Surrogate-model predictions

4H-SiC (space group P6_3mc, #186), migration of the N_{C}–V_{C} pair, charge state 0 | ML-estimated r2SCAN | migration barrier 3.77 eV